A fitted model's guesses for materials that may not exist (not first-principles results).

ML-DFT-r2SCAN run on Ca3SeS2 [Cc] finished: bulk modulus B = 39 GPa
ML-r2SCAN+rVV10 run on Ca-Hg-Pt compound CaHg7Pt8 [P4/mmm] finished: bulk modulus B = 152 GPa
ML-DFT-r2SCAN run on Y2Al3In11N16 [P222] finished: bulk modulus B = 146 GPa
ML-DFT-r2SCAN run on Ag-Hf compound AgHf [P4/mmm] finished: bulk modulus B = 121 GPa
ML-DFT-r2SCAN run on zinc cobalt sulfide ZnCoS2 [P-4m2] finished: bulk modulus B = 78 GPa
ML-DFT-r2SCAN run on Al6Co3Si9Pd2C40 [P-3m1] finished: bulk modulus B = 174 GPa
ML-r2SCAN+rVV10 run on Y2GaAs [Cmcm] finished: bulk modulus B = 77 GPa
ML-DFT-r2SCAN run on La2AgGa [Fm-3m] finished: bulk modulus B = 55 GPa
ML-r2SCAN+rVV10 run on Y2CuPd [Amm2] finished: bulk modulus B = 83 GPa
ML-DFT-r2SCAN run on SrLuSi2Ge2Ru4 [P4/mmm] finished: bulk modulus B = 109 GPa
ML-DFT-r2SCAN run on Zr-Sc-Al-In compound Zr2ScAlIn2 [Cmmm] finished: bulk modulus B = 93 GPa
ML-DFT-r2SCAN run on TcReSe2S2 [P-1] finished: bulk modulus B = 40 GPa
ML-DFT-r2SCAN run on Co3Si2Sb [P6/mmm] finished: bulk modulus B = 182 GPa
ML-r2SCAN+rVV10 run on C3SbN3F8 [C2/c] finished: bulk modulus B = 14 GPa
ML-DFT-PBEsol run on Sr-Sc-Sn-Pd compound Sr7ScSnPd18 [Immm] finished: bulk modulus B = 93 GPa
ML-DFT-r2SCAN run on Cs9Na3Ge2W6O28 [P-3m1] finished: bulk modulus B = 29 GPa
ML-DFT-r2SCAN run on scandium gallium silicide ScGaSi [C2/m] finished: bulk modulus B = 93 GPa
ML-r2SCAN+rVV10 run on K-Zn-Sn compound K2ZnSn [Cmcm] finished: bulk modulus B = 17 GPa
ML-DFT-r2SCAN run on AuAg2In3Mg6Ba3 [Cmmm] finished: bulk modulus B = 37 GPa
ML-DFT-r2SCAN run on Ti-Mn-Rh-Ga compound TiMnRhGa [I-4m2] finished: bulk modulus B = 149 GPa
ML-DFT-r2SCAN run on gadolinium bismuth oxide Gd4Bi2O9 [I4/m] finished: bulk modulus B = 83 GPa
ML-r2SCAN+rVV10 run on Zr-Zn compound Zr3Zn2 [C2/m] finished: bulk modulus B = 107 GPa
ML-DFT-r2SCAN run on Cs7Na14SrH21O23 [P21/m] finished: bulk modulus B = 31 GPa
ML-DFT-r2SCAN run on Ba-Ag-Ga compound Ba6AgGa [I4/mmm] finished: bulk modulus B = 13 GPa